Surrogate-model predictions

* Hf0.5Zr0.5O2 in hafnia's polar orthorhombic form, with Hf and Zr in alternate (001) planes, nearest-neighbour configuration of La occupying one Hf site and an extra F atom between lattice sites: estimated HSE06 complex binding energy, La_Hf(0) + F_i(0) → La_Hf–F_i(0) 1.5 eV